# Estimates from a network trained on simulations for possibly hypothetical materials

compound  space group  functional  remark  predicted SOC-corrected band gap [eV]
PdOGa4  Amm2  ML-r²SCAN  -  0.00
Sr3Ni3Bi2  R-3m  ML-HSE06  -  0.11
Ge3Ho2Ni9  C2/c  ML-r²SCAN  4f levels left out  0.00
MoAl2O6  Pmn21  ML-r2SCAN+U  -  2.20
Nd2SeTe3O12  Pnma  ML-r2SCAN+rVV10  4f levels left out  3.48
Cu3Mn3Ni6Zr2  P422  ML-r²SCAN  -  0.00
CaMo2O7  P21  ML-GW (G₀W₀@r2SCAN)  -  6.49
F6Fr2LuRb  Fm-3m  ML-r²SCAN  -  6.15
Ba2Ga10Mg3Ni15Sn4  R3m  ML-r²SCAN  -  0.00
Ru2Se3Sn  Pm  ML-r2SCAN+rVV10  -  0.05
IOY  C2/m  ML-r2SCAN+rVV10  -  3.27
InRb3Te3  Cmc2_1  ML-HSE06  -  2.08
Na3Ba2SrAs2P  Amm2  ML-r²SCAN  -  1.32
LiRbSe  Fddd  ML-r²SCAN  -  2.76
Ag2Bi3Cu  C222_1  ML-r²SCAN  -  0.00
Y6Cu5Zn  Cmmm  ML-r²SCAN  -  0.00
As2LiO7Y  C2  ML-HSE06  -  5.90
HfPdS3  P2_1/m  ML-HSE06+D3  -  1.03
Nb2Pt5Rh  Pbam  ML-r²SCAN  -  0.00
AgCa3Ta3Te8  R-3m  ML-r2SCAN+rVV10  -  0.00
C7H14O2Li2  P1  ML-HSE06  -  6.22
Ba4CoNbO8  Cmmm  ML-r2SCAN+U  -  1.74
Ac3GdO9  P-1  ML-HSE06  -  4.60
CaGeO4Zn  Cmcm  ML-HSE06  -  4.20